Estimates, from a fitted model

# ML-estimated band gap [electron volts]
Ca3O6PrRh [No. 167]: 2.4
NaB3Zn2O7: 3.6
CaF6Sn: 7.4
Cu0.55Ga0.85Si0.15S2: 2.5
Ag2NbRbS4: 2.4
NaMgYbS3 [Cmcm]: 2.7
Na2P4MnH16N16C2: 3.9
Sr0.03Ca2Zn0.97N2: 1.6
IrSO4: 3.0
Ni0.83Fe0.17O: 3.6
In1.13Na0.96O4Sn0.87: 3.6
Rb1.54Cu0.9Ti7.1O16: 2.3
Sn0.95Sb0.05Te [No. 225]: 0.23
As2Cs2Se6Sn: 1.5
Ca2MoO5 [No. 62]: 3.7
BaV2Sr0.1Cu0.9O7: 1.9